Approximate values from a learned model for real and hypothetical materials (not calculations):

With ML-r2SCAN+rVV10, we obtain for a-In0.62La0.38O1.5 (remark: a learned potential made the glass) a material density of 6.56 g/cc. Calculations on CsTlAl2Cl8 (R-3) with ML-r2SCAN+rVV10 yield a mh* of 7.5 m_e. With ML-HSE06, we obtain for AgZnGaSe3 (Cm) an enthalpy of formation of -0.65 eV/atom. With ML-r2SCAN+rVV10, we obtain for Ba3SrCa3LaBi4 (P21/c) an estimated E_gap of 0.00 eV. Calculations on the point defect Va_S in MgZnTeS (R3m) (growth conditions giving the lowest defect formation energy) with ML-r2SCAN+rVV10 with HSE06 band edges (remark: further charges may be stable) yield a defect formation energy at mid-gap of 2.04 eV. Calculations on the (010) surface of B3WRe5 (Pca21) with ML-r2SCAN yield a surface energy of 3.23 J m⁻². Calculations on CsInSi7Te12 (P1) with ML-r2SCAN yield a lattice contribution to the thermal conductivity at room temperature (directional average, single isotope per element, r2SCAN + BTE) of 0.240 W/(m K). With ML-r2SCAN, we obtain for B6IrAs2 (R3m) an estimated E_gap of 0.00 eV.